Surrogate-model predictions

compound, system, functional, result
CaF2, "Sn_Ca with a neighbouring V_Ca in the 0 charge state, fluorite-type", ML-estimated r2SCAN, activation energy for migration 2.4 eV
ZnSe, "Se-site C with an adjacent Se vacancy [0], zinc-blende", ML-predicted r2SCAN, diffusion barrier 1.95 eV
Sc2O3, "C_O–V_O pair in the 0 charge state, bixbyite", ML-HSE06, kinetic barrier to long-range diffusion 1.98 eV
TiO2, "+5 state of Ta in interstitial configuration, anatase", surrogate r2SCAN, energy barrier for diffusion (excluding formation) 2.34 eV
wurtzite BeO, interstitially diffusing Au in charge state -1, ML-predicted HSE06, migration barrier 1.05 eV
ZnS, "Sc substituting Zn and migrating via a Zn vacancy with charge -1, zinc-blende", estimated HSE06, long-range migration barrier 1.47 eV
SiC, "In interstitial [+1], 4H", ML-estimated r2SCAN, migration energy 2.25 eV